Approximate values: calculated results with some random noise added.

Property: E_seg (relative to bulk AlAs); system: Sc in place of Al or Ga at the interface of AlAs on GaAs(001) (0.78×10¹⁴ per cm²); approximate r²SCAN value: about 0.04 eV.
Approximate HSE binding energy for neutral pair from neutral constituents (> 0 is attractive) for a pair made of a Mg substitutional on Al and a Ca substitutional on La (MgAl–CaLa) in rhombohedral lanthanum aluminate: about 0.35 eV.
For a pair made of a S substitutional on O and a C substitutional on O (SO–CO) in α-quartz silica (remark: C_O–S_O(+3) may not be converged), we find the approximate HSE binding energy for (C_O-S_O)••• formed from C_O•• + S_O• (> 0 is attractive) to be 0.91 eV.
Using approximate dielectric-dependent hybrid + spin-orbit coupling, we find that the CBO (BaHf0.25Sn0.75O3 relative to Ba0.5Pb0.5SnO3) for the junction between Ba0.5Pb0.5SnO3 and BaHf0.25Sn0.75O3 grown on PbSnO3(001) (remark: this method failed a lab check: barrier for electrons) is about 1.2 eV.
For a pair made of a Ti substitutional on Hf and a C substitutional on O (TiHf–CO) in monoclinic hafnium oxide (P21/c), the approximate HSE transition level (4+/2+) below Ec is 3.60 eV.
For the Si0.5Ge0.5/Ge(001) heterojunction with an interfacial Ge or Si atom replaced by S (1.55×10¹⁴ per cm²) (remark: the alloy is an ordered stand-in), we find the approximate HSE E_seg (relative to bulk Si0.5Ge0.5) to be about 0.0 eV.
Question: For Bi substituting for As at the Al0.5Ga0.5As/GaAs(001) heterointerface (0.78×10¹⁴ per cm²), what is the E_seg (relative to bulk Al0.5Ga0.5As) in approximate r²SCAN? Answer: -0.10 eV.
The value we adopt for the approximate r²SCAN double acceptor level (−/2−) above Ev of a pair made of F at an interstitial site and an Al substitutional on Si (F_i–Al_Si) in α-quartz silica (P3221) (remark: Al_Si–F_i can rearrange into a lower defect) is 3.0 eV.
The short answer is that the approximate r²SCAN (VASP, relaxed) energy change on segregation from the bulk for the As-on-Si defect in atomic layer 4 (site 1, next to 4 Si atoms) of the Si/amorphous Ti0.50Si0.50 junction, sample 1 is -0.3 eV.
For a pair made of a S substitutional on O and a Fe substitutional on Ga (SO–FeGa) in beta-gallium oxide (C2/m), the binding energy for neutral pair from neutral constituents (> 0 is attractive) expected from approximate HSE is about -0.12 eV.
Modelling a pair made of a Be substitutional and a B substitutional (BeC–BC) in cubic diamond (carbon) with approximate HSE, one finds that the binding energy for (B_C-Be_C)× formed from B_C′ + Be_C• (> 0 is attractive) is 2.16 eV.
